Fm-3m Pd(110) on Pnma YScO3(001) was studied in ML-r2SCAN+rVV10 with HSE06 band edges (remark: this method failed a lab check), where its barrier height ΦBn equals 3.98 eV.
Within ML-r²SCAN, NaSc2Hg2BS13 (space group P1) (remark: without LO-TO splitting) is found to have a highest-frequency Γ mode without LO–TO splitting of 700 cm-1.
the Ti-Mn-Al compound Ti3Mn2Al (space group P4/mmm, no. 123) was studied in ML-r²SCAN, where its modulus of elasticity in shear equals 81 GPa.
Cd2ZnTe2Se (space group Cc, no. 9) was studied in ML-r2SCAN+rVV10, where its hole effective mass equals 0.57 m_e.
B2O5Sn (space group Cmc21, no. 36) was studied in ML-HSE06, where its estimated E_gap equals 4.93 eV.
amorphous Si49Y39Al7Sc5 oxide was studied in ML-HSE06 (remark: a learned potential made the glass), where its estimated band gap Eg including band-tail states equals 5.74 eV.
K7SrSiTa7O24 (space group R3m, no. 160) was studied in ML-r2SCANh, where its heat of formation equals -2.97 eV per atom.
LaP5O14 (space group P1) was studied in ML-r²SCAN, where its CBM effective mass equals 29 m_e.